Properties predicted by machine learning for materials that may not exist (not simulated directly)

formula, functional, remark, electron Schottky barrier [eV]
"ZrC on Si(111), with segregated P", ML-r2SCAN with HSE06 band edges, this method failed a lab check, 0.32
film of V2H on 4H-SiC(000-1), ML-r2SCAN with HSE06 band edges, this method failed a lab check, 1.11
film of Ca on AlGaN2(000-1), ML-r2SCAN with HSE06 band edges, this method failed a lab check, 2.03
film of MoB on CdSe(10-10), ML-r2SCAN with HSE06 band edges, this method failed a lab check, -0.15
film of PtBi on c-BN(001), ML-r2SCAN with HSE06 band edges, this method failed a lab check, 3.26
film of PdGa5 on Ga2AsSb(001), ML-r2SCAN with HSE06 band edges, this method failed a lab check, 0.21
V3Ir on c-BN(110), ML-r2SCAN with HSE06 band edges, this method failed a lab check, 3.01
film of TaPt3 on ZnS(001), ML-r2SCAN with HSE06 band edges, this method failed a lab check, 1.35
film of Y5Si3 on diamond(100), ML-r2SCAN with HSE06 band edges, this method failed a lab check, 4.24
film of V3Pd on AlGaN2(000-1), ML-r2SCAN with HSE06 band edges, this method failed a lab check, 1.91
film of Hf5Sn3 on Ge(110), ML-r2SCAN with HSE06 band edges, this method failed a lab check, 0.55
film of Ni3Sn4 on AlGaN2(0001), ML-r2SCAN with HSE06 band edges, this method failed a lab check, 1.71
Pd2Ge on GaN(0001), ML-r2SCAN with HSE06 band edges, this method failed a lab check, 1.15
film of RuSb on O-terminated diamond(100), ML-r2SCAN with HSE06 band edges, this method failed a lab check, 3.05
"film of Ni3B on Si(111), with Au segregation", ML-r2SCAN with HSE06 band edges, this method failed a lab check, 0.62
film of VIr on BP(110), ML-r2SCAN with HSE06 band edges, this method failed a lab check, 1.33
ScNi2Ga on Ge(110), ML-r2SCAN with HSE06 band edges, this method failed a lab check, 0.38
film of LaGe on GaN(0001), ML-r2SCAN with HSE06 band edges, this method failed a lab check, 0.58
film of Ta5As4 on Ge(100), ML-r2SCAN with HSE06 band edges, this method failed a lab check, 0.64
film of LaTe on GaAs(100), ML-r2SCAN with HSE06 band edges, this method failed a lab check, 0.60
OsB2 on AlGaSb2(001), ML-r2SCAN with HSE06 band edges, this method failed a lab check, 0.38
film of Pd2B on InAs(100), ML-r2SCAN with HSE06 band edges, this method failed a lab check, -0.34
Ru2B3 on CdTe(001), ML-r2SCAN with HSE06 band edges, this method failed a lab check, 0.36
film of Ca5Au2 on Si(100), ML-r2SCAN with HSE06 band edges, this method failed a lab check, 0.21